Read every value below as a machine-learned estimate of what the stated method would give, not as a calculation or measurement. Some random noise has been added.

The ML-estimated HSE06 data give the binding energy of the complex for neutral pair from neutral constituents (energy cost of separating the pair) for Ta on Si's site next to interstitial Cu in ZrSiO4 (I41/amd) as 0.20 eV.
At the ML-estimated HSE06 level, the Eb (neutral defects, positive if bound) for the Ca-Cr pair (Ca_Hf–Cr_Hf) in monoclinic hafnia (#14) is 1.22 eV.
Method: ML-estimated HSE06; property: binding energy (positive if they attract) (between neutral defects); structure: the Ta–C complex (Taᵢ–Cᵢ) in cubic CdTe; value: 4.1 eV.
We report the ML-estimated HSE06 pair binding energy (neutral defects, isolated defects minus complex) for As on P's site next to Nb on Ga's site in zinc-blende GaP (F-43m) as 0.63 eV.
The ML-estimated HSE06 result for the E_bind (neutral pair from neutral constituents, energy cost of separating the pair) of the Ag–F complex (Ag_{i}–F_{i}) in zinc-blende gallium(III) phosphide is 1.9 eV.
Note on a substitutional Co impurity at the B site next to the W interstitial in cubic BN (F-43m, No. 216): binding energy (energy released on pairing) for neutral pair from neutral constituents with ML-estimated HSE06 is 2.5 eV.
For a defect pair of a Pt interstitial and a Na interstitial in C (carbon) (Fd-3m), we find the ML-estimated HSE06 binding energy E_b (positive means attraction) for neutral defects to be 4.9 eV.
Our ML-estimated HSE06 estimate of the pair binding energy (> 0 is attractive) for neutral pair from neutral constituents for an arsenic dopant on an oxygen site neighboring a sodium dopant on a zirconium site (As_{O}–Na_{Zr}) in baddeleyite (ZrO2) is 3.9 eV.
If you need the binding energy of the complex (neutral defects, isolated defects minus complex) for a nearest-neighbor Na_i–Hf_Si pair in β-silicon nitride (P63/m, no. 176), ML-estimated HSE06 gives 0.5 eV.
Q: What is the ML-estimated HSE06 binding energy (positive if they attract) (between neutral defects) for the Sc_i–Cr_i complex in θ-Al2O3? A: 0.7 eV.
Turning to the complex formed by a W self-interstitial and Li at an interstitial site in 2H-tungsten disulfide (P6₃/mmc), the ML-estimated HSE06 pair binding energy (isolated defects minus complex) for neutral defects amounts to about 0.4 eV.
The ML-estimated HSE06 value of the complex binding energy for neutral defects (energy cost of separating the pair) for a lithium interstitial defect next to a scandium substitutional on hafnium (Li_i–Sc_Hf) in monoclinic HfO2 (P21/c, #14) is about 5.2 eV.
For the H–Ta complex (H_i–Ta_N) in Si2N2O (Cmc21), we find the ML-estimated HSE06 E_b (energy released on pairing) for neutral pair from neutral constituents to be 1.13 eV.
For the (C_S + F_S) complex in cubic ZnS, the association energy (neutral pair from neutral constituents, positive = bound) at the ML-estimated HSE06 level of theory is 3.2 eV.
The ML-estimated HSE06 result for the E_bind (neutral pair from neutral constituents, > 0 is attractive) of an Al–Zn defect pair (Al_i–Zn_Ga) in gallium monophosphide is 2.2 eV.
Checked the ML-estimated HSE06 Eb for neutral defects (positive means attraction) for the Au-O pair (Au_i–O_N) in beta-N4Si3 and got about 2.3 eV.
In the case of a defect pair of B on the Zn site and Ta on the Zn site in ZnO (zinc oxide), the binding energy (positive if they attract) (between neutral defects) from ML-estimated HSE06 is about 0.3 eV.
Note that the ML-estimated HSE06 binding energy of the complex (energy cost of separating the pair) for neutral pair from neutral constituents for Sb on O's site next to interstitial Cr in rutile GeO2 (P42/mnm) is 1.03 eV.
